Properties predicted by machine learning for known or invented materials (not first-principles results)

We ran ML-r2SCAN on AgC3O3N2H3S (P2/c) and found that its phonon cutoff frequency is 3316 cm-1.
We ran ML-r²SCAN+U on ErZnO3 (P21/c) and found that its transverse sound velocity is 2.7 km s⁻¹.